Output of a DFT surrogate for real and hypothetical materials (not calculations)

ML-r2SCAN + SOC run on RbF5 in C2/c finished: conduction spin splitting = 0.0 meV
ML-r²SCAN run on Cu3Ga in I4/mmm finished: width of hyperbolic range = 0.000 eV
ML-r²SCAN run on monoclinic LaMg3Ga5Se6S6 in No. 8 finished: cohesive energy = 3.86 eV/atom
ML-r²SCAN run on tetragonal Nb2Si3Cu in No. 142 finished: reflectance (650 nm) = 52.1 %